Machine-learning estimates, not calculations

ML-estimated r2SCAN+rVV10 gives Nd₂O₂Se(0001) (P3̄m1) with a RuAl(100) (Pm3̄m) overlayer (remark: this method failed a lab check: work of separation) a separation work of 2.26 J/m2.